Compound; Theory; Remark; Work per unit area to separate the interface into two free surfaces [J m-2]
PdS2(001) [Pbca] covered by Dy(10-11) [P6_3/mmc]; ML-r²SCAN+rVV10; this method failed a lab check; 3.47